Calculated results with some random noise added

Task: estimate the approximate HSE06 result for a complex of As on the Si site and a H interstitial in 4H-SiC.
Answer: binding energy (positive if they attract) (As_Si(+1) + H_i(-1) → As_Si–H_i(0)) 0.51 eV